Machine-learning estimates, not calculations

ML-predicted r²SCAN+rVV10 run on P213 RhSi(111) on P63/mmc Be(0001) finished: work of separation = 3.74 J/m²
ML-predicted r²SCAN+rVV10 run on Ta(100)/4H SiC(112̄0) (remark: this method failed a lab check: work of separation) finished: work of separation = 3.69 J/m²
ML-predicted r²SCAN+rVV10 run on Cr(110)/NiS(022̄1) finished: work of separation = 3.67 J/m²
ML-predicted r²SCAN+rVV10 run on Co₂MnSi(111)/TiO₂(101) [I4₁/amd] (remark: this method failed a lab check: work of separation) finished: work of separation = 1.7 J/m²
ML-predicted r²SCAN+rVV10 run on TiAl(110)/Ca₄Al₆O₁₃(100) (remark: this method failed a lab check: work of separation) finished: work of separation = 1.3 J/m²
ML-predicted r²SCAN+rVV10 run on Hf(0001) on Sn-terminated CaSnO₃(010) (remark: this method failed a lab check: a work of adhesion's change between two substrates) finished: work of separation = 4.96 J/m²
ML-predicted r²SCAN+rVV10 run on MoP(101̄1)/Y₅Ge₃(101̄0) finished: work of separation = 3.39 J/m²
ML-predicted r²SCAN+rVV10 run on MoGe₂(001)/Ga(111) finished: work of separation = 2.69 J/m²
ML-predicted r²SCAN+rVV10 run on Fm-3m Ir(100) on Fd-3m YPt2(111) finished: work of separation = 4.99 J/m²
ML-predicted r²SCAN+rVV10 run on PdAs₂(100)/MgB₂(101̄1) finished: work of separation = 1.7 J/m²
ML-predicted r²SCAN+rVV10 run on Fm-3m PbS(111) on P-3m1 CaCd2Sb2(0001) finished: work of separation = 0.47 J/m²
ML-predicted r²SCAN+rVV10 run on hexagonal NbN(101̄0)/tetragonal HfO₂(001) (remark: this method failed a lab check: work of separation) finished: work of separation = 0.8 J/m²
ML-predicted r²SCAN+rVV10 run on P4/mmm PdHg(110) on P-6m2 ZrTe(10-10) finished: work of separation = 0.84 J/m²
ML-predicted r²SCAN+rVV10 run on Nb(111)/YbSi₂(112̄0) finished: work of separation = 3.46 J/m²
ML-predicted r²SCAN+rVV10 run on PrB₆(111)/RbTmO₂(0001) (remark: this method failed a lab check: work of separation) finished: work of separation = 0.4 J/m²
ML-predicted r²SCAN+rVV10 run on Co₂Al₉(001)/TiC(100) finished: work of separation = 2.86 J/m²
ML-predicted r²SCAN+rVV10 run on CoPt(001)/HfW₂(100) finished: work of separation = 5.56 J/m²
ML-predicted r²SCAN+rVV10 run on Al(001) on W-terminated W₂B(001) (remark: this method has passed no lab check, and failed one on pairs that react) finished: work of separation = 4.45 J/m²
ML-predicted r²SCAN+rVV10 run on SrMg(111)/CaTi₂O₄(010) finished: work of separation = 1.76 J/m²
ML-predicted r²SCAN+rVV10 run on Cu₂S(101)/CaMg₂Sb₂(0001) finished: work of separation = 0.69 J/m²
ML-predicted r²SCAN+rVV10 run on Pt₃Sn(111) on MoSi₂(110) (remark: this method has passed no lab check, and failed one on pairs that react) finished: work of separation = 3.56 J/m²
ML-predicted r²SCAN+rVV10 run on CaBr₂(010)/cubic GaN(110) finished: work of separation = 0.95 J/m²
ML-predicted r²SCAN+rVV10 run on NbIr(110)/CsH(100) (remark: this method failed a lab check: work of separation) finished: work of separation = 1.21 J/m²
ML-predicted r²SCAN+rVV10 run on VH₂(111)/AlP(111)B (remark: this method failed a lab check: work of separation) finished: work of separation = 0.93 J/m²
ML-predicted r²SCAN+rVV10 run on P-421c Pd4S(110) on Fm-3m SrSe(100) (remark: this method failed a lab check: work of separation) finished: work of separation = 1.49 J/m²
ML-predicted r²SCAN+rVV10 run on CuCrO₂(011̄2)/Ba₂In₂O₅(100) finished: work of separation = 1.76 J/m²
ML-predicted r²SCAN+rVV10 run on Li(110)/Au(100) finished: work of separation = 3 J/m²
ML-predicted r²SCAN+rVV10 run on TaN(101̄1) [P6̄m2]/MgF₂(100) (remark: this method failed a lab check: work of separation) finished: work of separation = 1.23 J/m²
ML-predicted r²SCAN+rVV10 run on Sc₅Si₃(101̄0)/Gd₂BiO₂(103) finished: work of separation = 2.36 J/m²
ML-predicted r²SCAN+rVV10 run on Ce(001) on N-terminated ε-TaN-type TaN(112̄1) (remark: this method has passed no lab check, and failed one on pairs that react) finished: work of separation = 3.52 J/m²
ML-predicted r²SCAN+rVV10 run on YZn(110)/Mo₃Ge(100) finished: work of separation = 3.19 J/m²
ML-predicted r²SCAN+rVV10 run on AgScO₂(011̄2)/Sr₃SiO(010) finished: work of separation = 1.18 J/m²